Machine-learning estimates, not calculations

When the Re-N pair (ReGa–NO) in β-Ga2O3 is calculated with ML-estimated HSE06, the binding energy (positive if they attract) (N_O(-1) + Re_Ga(+1) → N_O–Re_Ga(0)) is 0.76 eV.